Cu7FeV8O32 (space group Cm) by ML-r2SCAN+U => F_vib including zero-point energy at 50 K 72.7 meV atom⁻¹
BaMnSn (space group P4/nmm, No. 129) by ML-r²SCAN => F_vib including zero-point energy at 50 K 18.3 meV atom⁻¹
ordered Ba0.5Ca0.5F (space group R-3m, No. 166) by ML-r²SCAN => F_vib including zero-point energy at 50 K 30.2 meV atom⁻¹
As2Ho2K5O13Ta (space group P-1, No. 2) by ML-r²SCAN => F_vib including zero-point energy at 50 K 59.5 meV atom⁻¹